1. BaCuScS₃ in Cmcm: ML-r2SCAN+rVV10 (remark: without LO-TO splitting) highest-frequency Γ mode without LO–TO splitting 328 1/cm
2. Cs4TeS5 in P21/m, at 300 K: ML-DFT (r2SCAN) lattice contribution to thermal conductivity in the isotopically pure limit 0.41 W m⁻¹ K⁻¹
3. LuFe₂Co (11-26) in R-3m: ML-DFT (r2SCAN) vacuum work function 3.65 eV
4. amorphous Nb₂O₅–Bi₂O₃–La₂O₃–TiO₂ (43.6 mol% Nb₂O₅, 24.5 mol% Bi₂O₃, 13.6 mol% La₂O₃, 18.2 mol% TiO₂): ML-r2SCAN+rVV10 (remark: a learned potential made the glass) material density 5.96 g/cm^3